Machine-learning estimates, not calculations

Task: estimate the estimated HSE06 result for sodium replacing a hafnium atom beside indium substituting for hafnium in baddeleyite-type HfO2.
Answer: stabilization energy of the pair in In_Hf(-1) + Na_Hf(-3) → In_Hf–Na_Hf(-4) -0.53 eV

Q: What does ML-estimated HSE06 give for Ge substituting for Si adjacent to the Mn_C substitutional defect in 4H-SiC (remark: shallow levels aren't counted)?
A: The +2/+1 thermodynamic level (from VBM) is 0.57 eV.

Task: estimate the estimated HSE06 result for a missing O atom beside substitutional Ba on the Ge sublattice in hexagonal GeO2.
Answer: charge-conserving binding energy for Ba_Ge(-1) + v_O(0) → Ba_Ge–v_O(-1) 2.78 eV

Q: What does ML-HSE06 give for a Li_Si substitution paired with a sodium atom occupying a silicon site in orthorhombic Si2N2O?
A: The binding energy (positive if they attract) (between neutral defects) is 2.91 eV.

Task: estimate the ML-HSE06 result for a single B vacancy adjacent to Mg substituting for B in BN in F-43m.
Answer: binding energy associated with Mg_B(-1) + v_B(0) → Mg_B–v_B(-1) 1.22 eV

Task: estimate the surrogate HSE06 result for Be in place of one Al atom paired with interstitial Cl in theta-Al2O3 in C2/m (remark: shallow levels aren't counted).
Answer: transition level above valence band (+2/+1) 0.18 eV

Q: What does surrogate HSE06 give for the nearest-neighbour configuration of a single Ca atom replacing Hf and a single Sr atom replacing Hf in Hf0.5Zr0.5O2 in hafnia's polar orthorhombic form, with Hf and Zr in alternate (001) planes?
A: The charge-neutral pair binding energy is 0.83 eV.

Task: estimate the ML-estimated HSE06 result for the vanadium interstitial adjacent to Cd on the Si site in zinc-blende Si0.5Ge0.5 in F-43m (an ordered alloy).
Answer: binding energy for (Cd_Si-vanadium_i)⁰ from Cd_Si⁻ + vanadium_i⁺ (energy released on pairing) 1.35 eV

Task: estimate the surrogate HSE06 result for substitutional Be on the La sublattice next to Y substituting for La in A-La2O3.
Answer: binding energy when E_F lies at the conduction band's bottom 0.02 eV

Q: What does ML-estimated HSE06 give for the first-neighbour pair formed by a single Si atom replacing O and a single Mo atom replacing Ga in β-Ga2O3?
A: The energy lowering upon pairing, Mo_Ga(+1) + Si_O(0) → Mo_Ga–Si_O(+1) is 0.98 eV.

Task: estimate the estimated HSE06 result for F occupying one As site as a nearest neighbour of S substituting for As in zinc-blende GaAs.
Answer: reaction energy gain for F_As(0) + S_As(+1) → F_As–S_As(+1) 0.54 eV

Q: What does ML-predicted HSE06 give for substitutional Be on the Zn site adjacent to Ag on the Zn sublattice in wurtzite ZnO in P63mc?
A: The binding energy (positive if they attract) (Ag_Zn(-1) + Be_Zn(0) → Ag_Zn–Be_Zn(-1)) is 0.2 eV.